At the ML-DFT-PBEsol level, hexagonal Ti4Bi3Sb7AsSe19 (P6_322, hexagonal) shows a K_0 of 35.2 GPa.
According to an ML model of a learned potential, Si0.69Ti0.16Al0.15OxNy glass (N/(N+O) = 0.3) has a density of 2.74 g cm⁻³.